Machine-learning estimates, not calculations

ML-r²SCAN+rVV10 gives a cubic InSb (100)/tetragonal CdZnTe2 (100) [zincblende (110)] junction a work of separation of 0.5 J/m².
ML-r²SCAN+rVV10 predicts that a CuAu-I-type MnPt (001)/cubic Si (111) junction (remark: this method failed a lab check: work of separation) has a work of separation of 3.3 J/m².